Machine-learning estimates, not calculations

At the ML-estimated r2SCAN+rVV10 level, tetragonal HfH2(101) on a CsCl-type TmTl(110) substrate shows an interfacial work of separation of 1.94 J/m2.

According to ML-estimated r2SCAN+rVV10, tetragonal Cu2ZnSnSe4(100) on a cubic SrTiO3(110) substrate has an interfacial work of separation of 0.44 J/m2.

At the ML-estimated r2SCAN+rVV10 level, Fddd Sc2Se3(001) on P-4m2 AlInP2(112) [zincblende (110)] shows an interfacial work of separation of 1.17 J/m2.

According to ML-estimated r2SCAN+rVV10, trigonal Sm2O2S(0001) on a monoclinic Gd3BiO3(001) substrate has an interfacial work of separation of 1.14 J/m2.

At the ML-estimated r2SCAN+rVV10 level, F-43m ScAuSn(100) on F-43m GaN(110) shows an interfacial work of separation of 1.79 J/m2.

According to ML-estimated r2SCAN+rVV10, hexagonal Re(0001) on a monoclinic Y2SiO5(11-1) substrate (remark: this method failed a lab check: work of separation) has an interfacial work of separation of 1.25 J/m2.

At the ML-estimated r2SCAN+rVV10 level, hexagonal Zr(10-11) on a hexagonal MnAs(10-10) substrate shows an interfacial work of separation of 3.17 J/m2.

At the ML-estimated r2SCAN+rVV10 level, orthorhombic K2PtS2(011) on an orthorhombic CaZrO3(010) substrate shows an interfacial work of separation of 0.51 J/m2.

According to ML-estimated r2SCAN+rVV10, the Mo(110)/molybdenum disilicide-structured WSi2(110) interface (remark: this method has passed no lab check, and failed one on pairs that react) has an interfacial work of separation of 4.9 J/m2.

At the ML-estimated r2SCAN+rVV10 level, tetragonal Hf3Si2(100) on a cubic KBr(100) substrate (remark: this method failed a lab check: work of separation) shows an interfacial work of separation of 0.62 J/m2.

At the ML-estimated r2SCAN+rVV10 level, hexagonal WC(10-10) on a cubic LaPt2(100) substrate shows an interfacial work of separation of 3.26 J/m2.

At the ML-estimated r2SCAN+rVV10 level, hexagonal NbN(10-10) on a pyrite-type PdSb2(100) substrate shows an interfacial work of separation of 0.91 J/m2.